Calculated results with some random noise added

Task: estimate the approximate HSE06 result for the complex formed by substitutional tin and a sodium interstitial defect ($\mathrm{Sn_{Si}}$–$\mathrm{Na_{i}}$) in Si.
Answer: pair binding energy (positive = bound) for $\mathrm{Sn_{Si}}^{0}$ + $\mathrm{Na_{i}}^{+}$ ⇌ ($\mathrm{Sn_{Si}}$–$\mathrm{Na_{i}}$)$^{+}$ 0.14 eV

Task: estimate the approximate HSE06 result for the complex formed by a scandium atom occupying a hafnium lattice site and an oxygen vacancy ($\mathrm{Sc_{Hf}}$–$\mathrm{V_{O}}$) in monoclinic HfO$_2$.
Answer: pair binding energy (positive = bound) for $\mathrm{Sc_{Hf}}^{-}$ + $\mathrm{V_{O}}^{0}$ ⇌ ($\mathrm{Sc_{Hf}}$–$\mathrm{V_{O}}$)$^{-}$ 0.29 eV